# Predictions of a model fitted to DFT (not simulated directly)

Q: What does ML-DFT-r2SCAN give for K4Cu2PtF14 (R3)?
A: The hole mass is 20.8 m_e.

Q: What does ML-DFT-r2SCAN give for ZnB9N (R-3m)?
A: The hole mass is 0.54 m_e.

Task: estimate the ML-r2SCAN+rVV10 result for SrCaSnH8O8 (P-1).
Answer: hole mass 9.1 m_e

Q: What does ML-DFT-r2SCAN give for Ca5Ta4O15 (P321)?
A: The hole mass is 6.0 m_e.

Task: estimate the ML-DFT-r2SCAN result for LiNpClF4 (C2/m).
Answer: hole mass 24.8 m_e

Task: estimate the ML-DFT-r2SCAN result for Zn2Pb3O8 (P4332).
Answer: hole mass 5.7 m_e

Task: estimate the ML-DFT-r2SCAN result for Sc2In4Cu3O12 (Cmce).
Answer: hole mass 4.2 m_e

Task: estimate the ML-r2SCAN+rVV10 result for RbLuBeSe3 (Cmcm).
Answer: hole mass 0.62 m_e